Mg2SnGa3 [I4/mmm, no. 139] by ML-r2SCAN meta-GGA => E_form (SOC) 0.0 eV atom⁻¹
In3PtRhY3Ge [P-6, no. 174] by ML-r2SCAN meta-GGA => E_form (SOC) -0.9 eV atom⁻¹
VAlRuPt [Pmmm] by ML-r2SCAN meta-GGA => E_form (SOC) -0.7 eV atom⁻¹
Sr2La6CrIr8Pd5 [C2/m] by ML-r2SCAN meta-GGA => E_form (SOC) -0.6 eV atom⁻¹